Estimated by a model fitted to DFT

According to ML-estimated r2SCAN+rVV10, F-43m CdSe(110) on R-3m RbLaS2(0001) has an interface separation energy of 0.21 J/m^2.

At the ML-estimated r2SCAN+rVV10 level, monoclinic Al₂O₃(100) covered by LaOF(001) shows an interface separation energy of 0.88 J/m^2.

According to ML-estimated r2SCAN+rVV10, NdCd(111) covered by ScGe₂(010) has an interface separation energy of 2.37 J/m^2.

According to ML-estimated r2SCAN+rVV10, cubic GeTe(110) covered by V(110) (remark: this method failed a lab check: work of separation) has an interface separation energy of 2.83 J/m^2.